# Estimates from a network trained on simulations for possibly hypothetical materials (not first-principles results)

trigonal CoSc₃Mg₉Te₁₆Se₃ in P3̄m1, #164; ML-DFT (r2SCAN); imaginary dielectric function ε_2 (interband only) at 0.5 eV 6.4
orthorhombic HfSc₂Ge₂Ru₂W in Pmmm, #47; ML-DFT (r2SCAN); width of the energy range where the principal components of Re ε differ in sign 0.000 eV